Estimates, from a fitted model

ML-estimated high-frequency dielectric constant
Sm0.95Y0.05N0.98 (samarium yttrium nitride) = 10.9
Al0.23In0.02Ga0.75N0.8Sb0.2 = 6.7
Sr0.74Sn0.26Se = 7.9
TbMgO3 = 3.93
Co3PO6 = 3.63
BaNiPbO4 (barium nickel lead oxide) = 5.0
FeSb3Br11 = 5.2
Cd0.77Mn0.23Te (cadmium manganese telluride) = 7.0
K2CaEu2S5 (potassium calcium europium sulfide) = 4.92
KInF4 (potassium indium fluoride) (No. 31) = 1.97
CsF0.92O0.08 = 2.17
In0.85Ga0.15As (F-43m) = 12.2
TlPO3 (No. 57) = 3.17
Cs2CdSn3O8 (cesium cadmium tin oxide) = 3.35
TeH6 = 3.55
Ru1.66Cr0.34O3 (ruthenium chromium oxide) = 10.8